Estimates from a network trained on simulations for possibly hypothetical materials

crystal, space group, functional, result
triclinic FeTa(P₂O₇)₂, "P1, No. 1", ML-r2SCAN+U, maximum integrated spin magnetization within an atomic sphere 4.14 μ_B
rhombohedral C₆Ga₅, "R3̄, No. 148", ML-r2SCAN meta-GGA, √⟨v_F²⟩ 5.14 ×10⁵ m/s
monoclinic Tl₅OsO₆, "C2/m, No. 12", ML-r2SCAN shifted to the HSE06 gap, birefringence Δn at 589 nm 0.56
Li4RuFeSn2, P-6m2, ML-r2SCAN meta-GGA, "optical dielectric constant (imaginary part, 633 nm) 14.2"